Surrogate-model predictions

A fluorine–lithium defect pair (F$_{\mathrm{O}}$–Li$_{\mathrm{i}}$) in rutile titania (P4$_2$/mnm) was studied in ML-estimated HSE06, where its pairing energy for (F$_{\mathrm{O}}$-Li$_{\mathrm{i}}$)$^{2+}$ from F$_{\mathrm{O}}^{+}$ + Li$_{\mathrm{i}}^{+}$ (energy cost of separating the pair) equals -0.05 eV.
A lanthanum–tungsten defect pair (LaZr–WZr) in monoclinic zirconium oxide (P2$_1$/c) was studied in ML-estimated HSE06, where its pairing energy for (La$_{\mathrm{Zr}}$-W$_{\mathrm{Zr}}$)$^{2-}$ from La$_{\mathrm{Zr}}^{-}$ + W$_{\mathrm{Zr}}^{-}$ (energy cost of separating the pair) equals 0.01 eV.
Mg on Ga's site next to Y on Ga's site in wurtzite GaN (P63mc) was studied in estimated HSE06, where its pairing energy for (Mg$_{\mathrm{Ga}}$-Y$_{\mathrm{Ga}}$)$^{0}$ from Mg$_{\mathrm{Ga}}^{0}$ + Y$_{\mathrm{Ga}}^{0}$ (energy cost of separating the pair) equals 0.08 eV.
Within ML-predicted HSE06, Ba on Hf's site next to Sr on Hf's site in monoclinic HfO2 (P21/c) (remark: shallow levels aren't counted) is found to have a transition level ε(0/2−) measured from the VBM of 1.55 eV.
Within ML-predicted HSE06, a tellurium–nitrogen defect pair (Te$_{\mathrm{O}}$–N$_{\mathrm{i}}$) in cuprite (dicopper oxide) is found to have a pairing energy for E$_F$ at the VBM (energy cost of separating the pair) of 0.66 eV.
Within surrogate HSE06, a sodium–tin defect pair (NaAl–SnAl) in theta-aluminium oxide (remark: shallow levels aren't counted) is found to have a transition level ε(2+/+) measured from the VBM of 0.03 eV.
Within estimated HSE06, B on La's site next to Zr on La's site in hexagonal La2O3 (P-3m1) (remark: shallow levels aren't counted) is found to have a transition level ε(2−/3−) measured from the VBM of 4.85 eV.
Within ML-predicted HSE06, a silicon–titanium defect pair (SiGa–TiGa) in gallium(III) arsenide is found to have a pairing energy for neutral pair from neutral constituents (energy cost of separating the pair) of 0 eV.
A lanthanum–yttrium defect pair (LaB–YB) in cubic boron nitride was studied in ML-HSE06, where its pairing energy for (La$_{\mathrm{B}}$-Y$_{\mathrm{B}}$)$^{-}$ from La$_{\mathrm{B}}^{0}$ + Y$_{\mathrm{B}}^{0}$ + e⁻ (energy cost of separating the pair) equals 0.36 eV.
Within ML-HSE06, a carbon–zirconium defect pair (CSi–ZrSi) in β-trisilicon tetranitride (remark: shallow levels aren't counted) is found to have a transition level ε(+/0) measured from the VBM of 0.74 eV.
A lutetium–vacancy defect pair (LuSn–VO) in rutile stannic oxide was studied in surrogate HSE06 (remark: shallow levels aren't counted), where its transition level ε(2+/+) measured from the VBM equals 0.08 eV.
A rhenium–hydrogen defect pair (Re$_{\mathrm{Ge}}$–H$_{\mathrm{i}}$) in germanium was studied in surrogate HSE06 (remark: shallow levels aren't counted), where its transition level ε(+/0) measured from the VBM equals 0.48 eV.